Estimated by a model fitted to DFT

{"compound": "P-31m Ta2N(10-10) on Pnma Pd3B(010)", "method": "ML-predicted r2SCAN+rVV10", "ideal work of separation [J m-2]": 4.1}